Rough figures, taken from calculations and perturbed at random

baddeleyite-type HfO2, La on Hf's site next to N on O's site by approximate HSE06 (remark: the host may rearrange around La_Hf–N_O(+3)) → binding energy (attraction positive) for La_Hf(-1) + N_O(+4) → La_Hf–N_O(+3) 1.13 eV
alpha-Al2O3 (R-3c), one Zr atom in place of a host Al atom and substitutional C on the O site side by side by approximate HSE06 (remark: C_O–Zr_Al(+7) has rearranged away from the named sites; C_O–Zr_Al(+7) may not be converged; the host may rearrange around C_O–Zr_Al(+7); C_O(+6) may not be converged) → binding energy (positive if they attract) (C_O(+6) + Zr_Al(+1) → C_O–Zr_Al(+7)) -2.79 eV
zinc-blende GaAs (F-43m), Sn occupying one Ga site paired with substitutional As on the Ga site at nearest-neighbour distance by approximate HSE06 → binding energy (positive if they attract) (As_Ga(+2) + Sn_Ga(+1) → As_Ga–Sn_Ga(+3)) -0.61 eV
diamond cubic Si (Fd-3m), nearest-neighbor pair of a Cr interstitial and Zn at a Si site by approximate HSE06 → binding energy for E_F pinned at mid-gap 1.87 eV
alpha-GaN, complex of arsenic replacing a nitrogen atom and manganese replacing a gallium atom by approximate HSE06 → binding energy when E_F lies at mid-gap 0.9 eV